* orthorhombic PbMg₂VF₈ in Cmmm: ML-r²SCAN+U bulk modulus 91 GPa